At the ML-HSE06 + SOC level, Mg<sub>x</sub>Zn<sub>1−x</sub>O (x = 0.25)/Al<sub>x</sub>Ga<sub>1−x</sub>N (x = 0.5), strained to ZnO (10−10) (remark: this method failed a lab check) shows a CBO (Al<sub>0.5</sub>Ga<sub>0.5</sub>N relative to Mg<sub>0.25</sub>Zn<sub>0.75</sub>O) of 0.50 eV.
According to ML-r²SCAN, silver hafnium titanium oxide (AgHfTiO<sub>6</sub>) (space group R3, rhombohedral) has an average electron effective mass of 3.9 m_e.
According to ML-r²SCAN, a pair of C_N and N_C antisite defects in Sc<sub>8</sub>InC<sub>6</sub>N (space group R-3m, rhombohedral) (charge: 0) has an antisite pair formation energy (nearby sites) of -0.24 eV.
At the ML-r2SCAN+U level, magnesium vanadium oxide (Mg<sub>5</sub>V<sub>3</sub>O<sub>8</sub>) (space group Cmcm, orthorhombic) shows an average electron effective mass of 0.39 m_e.